Note: every value here is a machine-learned estimate of the named method's result; none was calculated or measured. Some random noise has been added.

At the ML-predicted hybrid DFT (HSE06) level, the interstitial detachment energy (cost of moving the added interstitial far from the cluster, all species neutral) for the Mo_i defect attached to a complex of one vacancy and four Ga on adjoining lattice sites in diamond cubic Si (Fd-3m) is about 1.5 eV.
For a system consisting of Cu on Si's site next to N on O's site in HfSiO4 (I41/amd), the ML-predicted hybrid DFT (HSE06) binding energy (neutral pair from neutral constituents, isolated defects minus complex) is about 1.28 eV.
If you need the pair binding energy for neutral pair from neutral constituents (positive means attraction) for vanadium at the Si position complexed with interstitial Sc in zincblende SiGe (atomically ordered alloy), ML-predicted hybrid DFT (HSE06) gives 2.0 eV.
Turning to interstitial Nb bound to a cluster of one P substituted next to a vacancy in diamond-cubic germanium, the ML-predicted hybrid DFT (HSE06) interstitial detachment energy (cost of moving the added interstitial far from the cluster, all species neutral) amounts to 3.8 eV.
Turning to Ta2C(0001) (anti-CdI2 structure) covered first with 4.4 C atoms per square nanometre and then with Cr(110) (remark: this method has passed no lab check, and failed one on pairs that react), the ML-predicted r²SCAN+rVV10 relaxed work of separation amounts to 5.57 J/m².
This section concerns a layer of Li(110) on a substrate of TaN-terminated Ta2N(-12-11) (ε-Fe2N structure) with C impurities at 1.4e15 cm⁻² sandwiched between them (remark: not checked against measurements), whose impurity-modified work of separation in ML-predicted DFT (r2SCAN) is about 2.55 J/m².
For the tantalum–nitrogen complex (Ta_{Zn}–N_{i}) in zinc-blende TeZn, the ML-predicted hybrid DFT (HSE06) pairing energy (positive = bound) for neutral pair from neutral constituents is about 4.4 eV.
For the solute segregation energy (energy with the dopant at its preferred interface site less that with it in the semiconductor) for substitutional Se at the plane of contact between Ni3B and SiGe(110) (remark: an idealized interface), the ML-predicted DFT (r2SCAN) value is -2.0 eV.
If you need the pairing energy (neutral defects, positive if bound) for interstitial Pd next to Ba substituting for Sn in cassiterite (SnO₂), ML-predicted hybrid DFT (HSE06) gives 4.55 eV.
For Nb at an interstitial site at the buried interface of alpha-FeSi2-covered Ge(001) (remark: an idealized interface), ML-predicted DFT (r2SCAN) gives the segregation energy per atom (most stable interface position minus a position inside the semiconductor) as about -3.5 eV.
For Ni on Si's site next to Zn on Si's site in zinc-blende SiGe (F-43m, an ordered alloy), we find the ML-predicted hybrid DFT (HSE06) complex binding energy for neutral defects (energy cost of separating the pair) to be about 0.2 eV.
In ML-predicted hybrid DFT (HSE06), the binding energy E_b (positive if bound) for neutral defects associated with a substitutional gold impurity at the germanium site paired with a hafnium interstitial (Au_Ge–Hf_i) in zinc-blende SiGe (long-range-ordered alloy) is 2.12 eV.
In the ML-predicted DFT (r2SCAN) description of Ru at an interstitial site at the interface that SiGe(001) forms with a-ScTaO4 (remark: an idealized interface; a learned potential made the glass), the interfacial segregation energy is -0.2 eV.
Result for the nickel-aluminum pair (Niᵢ–Alᵢ) in diamond-cubic Ge, ML-predicted hybrid DFT (HSE06) level, E_bind (neutral pair from neutral constituents, > 0 is attractive): 1.0 eV.
Question: For an interstitial W atom attached to the vacancy-centred Se3V cluster in diamond-cubic Ge (Fd-3m), what is the attachment energy (one extra neutral interstitial joining a neutral cluster, positive if bound) in ML-predicted hybrid DFT (HSE06)? Answer: 1.8 eV.
If ML-predicted r²SCAN+rVV10 is used for Sn(100) in contact with HfO2(001) (baddeleyite structure) across an interface containing 4.7 C atoms per square nanometre (remark: this method failed a lab check: a work of adhesion's change between two substrates), the resulting relaxed work of separation (cost per unit area of detaching the film, with the impurity on the more favourable face) is 0.67 J/m².
As for Co on Ge's site next to Pt on Ge's site in alpha-quartz GeO2 (P3121), the E_bind (neutral defects, energy released on pairing) with ML-predicted hybrid DFT (HSE06) comes out at 2.0 eV.
